Estimates, from a fitted model

Each compound, then its ML-estimated volume per atom V₀ [Å^3]
Ba12MnB2Se2Br8N4 30.0
KSmGeO4 15.41
TmFe4W 14.10
BaSr4Co2N4 22.0
Nd2CuTi4O12 11.62
Cl6Hg2OSr2 25.1
TaP2N3SBr10 29.2
N8Na6PS 14.98